At the ML-r²SCAN level, Y₂Os₃Sn(0001) surface in R3̄m shows a work function of 3.19 eV.
According to ML-r²SCAN, La₃TiAl₂ZnAg₂(010) surface in C222 has a work function of 2.69 eV.
At the ML-r²SCAN level, NbW₂Mo₃(011) surface in Imma shows a work function of 3.72 eV.
According to ML-r²SCAN, Zr₅Rh₄In(100) surface in P4/m has a work function of 3.86 eV.
According to ML-r2SCAN+rVV10, Sr₄O₃(100) surface in P4̄3m has a work function of 2.70 eV.
At the ML-r²SCAN level, the (110) surface of Na4Rb4Po in I4/m shows a work function of 2.05 eV.
At the ML-r2SCAN+rVV10 level, BaSrHf₆S₁₂(001) surface in C2/m shows a work function of 1.79 eV.
At the ML-r²SCAN level, Fe₆CoPt(210) surface in Pm3̄ shows a work function of 4.33 eV.